{"formula": "hexagonal Cs6PdBi2", "sg": "P-62m, No. 189", "case": "(11-20) surface plane", "xc": "ML-DFT (r2SCAN)", "DFT-r2SCAN adsorption energy of atomic hydrogen [eV]": -0.24}